tetragonal CrAg$_{5}$In$_{4}$ in P4/mmm; ML-r²SCAN; lowest plasmon energy: 10.0 eV
hexagonal Mg$_{2}$InAgGe$_{3}$Te$_{7}$ in P-6; an ML model of an independent-particle absorption spectrum (r2SCAN, shifted to HSE06's gap); birefringence at 589 nm: 0.61
hexagonal Y$_{5}$Sb$_{3}$ in P6$_{3}$/mcm; ML-r2SCAN+rVV10; DOS at the Fermi level: 0.66 per eV per atom
tetragonal Rb$_{2}$VF$_{5}$ in P4/mmm; ML-r2SCAN+U and HSE06; total IR intensity: 1734 km/mol
tetragonal Nb$_{5}$Mo$_{4}$Mn in P4/mmm; ML-r²SCAN; density ρ: 9.1 g/cm³
tetragonal In$_{9}$Sn$_{2}$Bi in P4/mmm; ML-r²SCAN; interband ε$_{2}$ at 3 eV: 6.73
orthorhombic NaTiF$_{4}$ in Pbcn; ML-r2SCAN+U; compressional wave velocity: 5.20 km s⁻¹
orthorhombic ZnPd$_{2}$PtO$_{6}$ in Cmmm; ML-r²SCAN; vibrational free energy at 1000 K: -201 meV atom⁻¹
monoclinic InTiSe$_{3}$ in P2$_{1}$/m; ML-r2SCAN+rVV10; maximum plasma frequency: 1.11 eV
trigonal ScNbAlC in P3; ML-r²SCAN; ρλ figure of merit along the worst transport axis: 74 ×10⁻¹⁶ Ω m²
tetragonal TiScZn$_{2}$ in P4/mmm; ML-r²SCAN; stiffness matrix element C$_{33}$: 126 GPa
Y2Cu2O5 in C2/m, at 300 K; ML-r²SCAN; median phonon MFP for thermal transport: 7.9 nm
trigonal CdTiIrO$_{6}$ in P312, T = 300 K; ML-r²SCAN; median phonon MFP for thermal transport: 23.1 nm
Y2Pt4P3 in I-4m2; ML-r²SCAN; average volume per atom: 17.8 A^3/atom
Rb2KBr3 in P-3m1; ML-r2SCAN+rVV10; electron effective mass in the ab plane: 0.37 m_e
tetragonal Sr$_{2}$NbVO$_{6}$ in I4/mmm; ML-r2SCAN+U shifted to the HSE06 gap; n$_{o}$(589 nm): 2.30
Cs6PbBr8 in R-3; ML-r2SCAN+rVV10 shifted to the HSE06 gap; threshold energy for direct absorption of 10 per micrometer: 5.00 eV
monoclinic Mg$_{4}$NiBiRuPt$_{12}$ in Pm; ML-r²SCAN; optical reflectivity R at 650 nm: 66.2 %
AlVRhAu in Pmmm; ML-r²SCAN; ρλ figure of merit along the worst transport axis: 31.5 ×10⁻¹⁶ Ω m²
tetragonal ZnF$_{2}$(110) contacted by cubic SrTl(100); ML-r2SCAN+rVV10 with HSE06 band edges (remark: this method failed a lab check); E$_{F}$ − E$_{v}$ at the interface: 5.77 eV
orthorhombic Pd$_{6}$Cu$_{2}$Ag in Fmmm; ML-r²SCAN; interband ε$_{2}$ at 5 eV: 5.27
I41/amd ThCl4(101) on F-43m CdS(100); ML-r2SCAN+rVV10 with HSE06 band edges; E$_{c}$(ThCl$_{4}$) - E$_{c}$(CdS): 1.13 eV
Mn2AlPd5 in I4/mmm; ML-r²SCAN; interband ε$_{2}$ at 1 eV: 35.1
Co(0001) on top of Mo-terminated MoC(0001) (tungsten carbide structure); ML-r2SCAN+rVV10 (remark: this method failed a lab check); Young contact angle θ$_{Y}$: 23 °